ML estimates for known or invented materials (not calculations)

[ML-r²SCAN+rVV10 with HSE06 band edges] Au2O(SO3)2 (Pba2), interstitial H (remark: further charges may be stable): donor level (+/0) above E_v = 1.84 eV